Values estimated by a neural network for real and hypothetical materials (not simulated directly)

[ML-r2SCAN meta-GGA] Ca₄Pd₄Ga₃ in C2/c, monoclinic: plasma energy = 3.0 eV
[ML-r2SCAN meta-GGA] Ir₄Pd₅Si₄ in I4/m, tetragonal: plasma energy = 3.4 eV
[ML-r2SCAN meta-GGA] Sc₃FeAg in P2₁/m, monoclinic: plasma energy = 1.9 eV
[ML-r2SCAN meta-GGA] V₄SnAl₃ in C2/m, monoclinic: plasma energy = 2.5 eV
[ML-r2SCAN meta-GGA] Sc₃CoCu₂Al₃ in P-62m, hexagonal: plasma energy = 3.5 eV
[ML-r2SCAN meta-GGA] full-Heusler Co₂VSn: plasma energy = 2.8 eV
[ML-r2SCAN meta-GGA] Y₂Co₈Sn₂BC in P-62m, hexagonal: plasma energy = 1.9 eV
[ML-r2SCAN meta-GGA] Fe2Ru6Mo3 in C2/m: plasma energy = 3.3 eV